Estimates, from a fitted model

Figure 3. Structure of C8N7Ta3Ti14, whose ML-estimated Poisson's ratio is 0.19.